A fitted model's guesses for materials that may not exist (not simulated directly).

Calculations on trigonal In2AlF9 in P321 with ML-r2SCAN meta-GGA (remark: without LO-TO splitting) yield a highest zone-center phonon of 687 cm⁻¹. Calculations on rhombohedral CuZnVO4 in R-3 with ML-r2SCAN+U (remark: without LO-TO splitting) yield a highest zone-center phonon of 875 cm⁻¹. Calculations on Ga3O4 in P42/mbc with ML-r2SCAN meta-GGA (remark: without LO-TO splitting) yield a highest zone-center phonon of 736 cm⁻¹. With ML-r2SCAN meta-GGA, we obtain for SrWO4 in P21/c (remark: without LO-TO splitting) a highest zone-center phonon of 926 cm⁻¹. With ML-r2SCAN+rVV10, we obtain for CsScS2 in P63/mmc (remark: without LO-TO splitting) a highest zone-center phonon of 342 cm⁻¹. Calculations on Mg2Al3VS8 in R-3m with ML-r2SCAN meta-GGA (remark: without LO-TO splitting) yield a highest zone-center phonon of 426 cm⁻¹. Calculations on Sr2Ca3Hg6O8 in P63/mmc with ML-HSE06 hybrid DFT (remark: without LO-TO splitting) yield a highest zone-center phonon of 658 cm⁻¹. With ML-r2SCAN meta-GGA, we obtain for triclinic ordered Bi6W0.5Mo1.5TeO18 in P1 (remark: without LO-TO splitting) a highest zone-center phonon of 929 cm⁻¹.